Surrogate-model predictions for possibly hypothetical materials (not simulated directly):

[ML-r2SCAN+U shifted to the HSE06 gap] Mn3Co3Sb2O16 (No. 8): real part of the complex refractive index at 589 nm = 2.59
[ML-r2SCAN shifted to the HSE06 gap] CaZr2UO8 (No. 65): real part of the complex refractive index at 589 nm = 2.09
[ML-r2SCAN shifted to the HSE06 gap] CaTiO3 (P2/c): real part of the complex refractive index at 589 nm = 1.92
[ML-r2SCAN shifted to the HSE06 gap] ZrPd(PO4)2 (C2/m): real part of the complex refractive index at 589 nm = 1.84
[ML-r2SCAN+rVV10 shifted to the HSE06 gap] K2BeSeS (No. 4): real part of the complex refractive index at 589 nm = 1.95
[ML-r2SCAN+rVV10 shifted to the HSE06 gap] CsCuIn2Se4 (C2/m): real part of the complex refractive index at 589 nm = 2.71
[ML-r2SCAN shifted to the HSE06 gap] RhPSe (No. 61): real part of the complex refractive index at 589 nm = 5.22
[ML-r2SCAN shifted to the HSE06 gap] Li2RuO4 (No. 62): real part of the complex refractive index at 589 nm = 2.40
[ML-r2SCAN+U shifted to the HSE06 gap] K3RuF7 (No. 127): real part of the complex refractive index at 589 nm = 1.53
[ML-r2SCAN+rVV10 shifted to the HSE06 gap] Y4Se5Po (No. 71): real part of the complex refractive index at 589 nm = 3.13
[ML-r2SCAN+rVV10 shifted to the HSE06 gap] Cs2Mn6TeIO14 (No. 1): real part of the complex refractive index at 589 nm = 1.91
[ML-r2SCAN+rVV10 shifted to the HSE06 gap] SrDyAgSe2S (No. 63): real part of the complex refractive index at 589 nm = 2.72
[ML-r2SCAN shifted to the HSE06 gap] AcHgClO6 (No. 149): real part of the complex refractive index at 589 nm = 1.94
[ML-r2SCAN+rVV10 shifted to the HSE06 gap] Mg2SSe (No. 8): real part of the complex refractive index at 589 nm = 2.11
[ML-r2SCAN+U shifted to the HSE06 gap] Ca2Ni(BO3)2 (Imma): real part of the complex refractive index at 589 nm = 1.79
[ML-r2SCAN shifted to the HSE06 gap + SOC] Li2BeO2 (No. 3): real part of the complex refractive index at 589 nm = 1.63